Calculated results with some random noise added

2H-AlN, O on N's site next to a vacancy of Al | approximate HSE06 (remark: v_Al can rearrange into a lower defect) | defect-pair binding energy for O_N(+1) + v_Al(0) → O_N–v_Al(+1) 1.36 eV
alpha-quartz SiO2 in P3221, B on Si's site next to Sn on Si's site | approximate HSE06 | binding energy for B_Si(-1) + Sn_Si(0) → B_Si–Sn_Si(-1) 0.66 eV